Machine-learning estimates, not calculations

Calculations on the Vac_Zr–F_i center in monoclinic zirconium(IV) oxide with estimated DFT-HSE06 (remark: shallow levels aren't counted) yield a charge-state transition level (1-/3-) referenced to the VBM of 2.12 eV.

With surrogate DFT-HSE06, we obtain for the Li_B–N_B center in hexagonal boron nitride (remark: shallow levels aren't counted) a charge-state transition level (0/1-) referenced to the VBM of 2.49 eV.

With estimated DFT-HSE06, we obtain for Fe on Al's site next to W on Al's site in wurtzite AlN [P63mc] (remark: shallow levels aren't counted) a charge-state transition level (1-/2-) referenced to the VBM of 5.25 eV.

With ML-predicted DFT-HSE06, we obtain for Hf on Zr's site next to P on O's site in HfZrO4 [Pc] (an ordered alloy) (remark: shallow levels aren't counted) a charge-state transition level (2-/3-) referenced to the VBM of 5.39 eV.